{"formula": "SrZrO3/PbSn0.25Ti0.75O3 heterojunction (substrate: CaZrO3(001))", "xc": "an ML model of a dielectric-dependent hybrid with spin–orbit coupling", "remark": "this method failed a lab check", "CBM of the second layer relative to the first layer [eV]": -2.0}
{"formula": "Ba2InNbO6", "sg": "Fm-3m", "case": "(100) surface, from the bulk band edges", "xc": "ML-hybrid DFT (HSE06)", "valence band maximum below the vacuum level [eV]": 5.8}
{"formula": "Ba7RuMo8O32", "sg": "P1", "xc": "ML-r2SCAN+U+rVV10", "formation enthalpy [eV per atom]": -2.5}
{"formula": "43PbO–21.5Nb2O5–30.4ZnO–5.1Bi2O3 glass (mol%)", "xc": "ML-r2SCAN+rVV10", "remark": "a learned potential made the glass", "Young modulus [GPa]": 49}
{"formula": "AlRhZrO5", "sg": "Pbam", "xc": "ML-DFT (r2SCAN)", "formation enthalpy [eV per atom]": -2.6}
{"formula": "orthorhombic Ba2ZnSb2(010)/tetragonal AlInAs2(100) [zincblende (110)] junction, fit 4", "xc": "ML-r2SCAN+rVV10", "remark": "this method failed a lab check", "W_sep [J/m²]": 0.6}
{"formula": "InP4O12", "sg": "C2/c", "xc": "ML-DFT (r2SCAN)", "me* [m₀]": 12}
{"formula": "amorphous Sb88Sr12 oxynitride with 19% N", "xc": "ML-DFT (r2SCAN)", "remark": "a learned potential made the glass", "formation energy E_f [eV per atom]": -1.6}
{"formula": "amorphous Al73Y27 oxide", "xc": "ML-DFT (r2SCAN)", "remark": "a learned potential made the glass", "formation energy E_f [eV per atom]": -3.3}
{"formula": "C14Br11GdN2O11", "sg": "P-1", "xc": "ML-hybrid DFT (HSE06)", "predicted band-gap energy [eV]": 2.9}
{"formula": "Hf5NbNi6", "sg": "P-4m2", "xc": "ML-DFT (r2SCAN)", "formation enthalpy [eV per atom]": -0.3}
{"formula": "monolayer SnO on Zn(0001)", "xc": "ML-r2SCAN+rVV10", "work of adhesion W_adh for rigid separation [J/m²]": 0.4}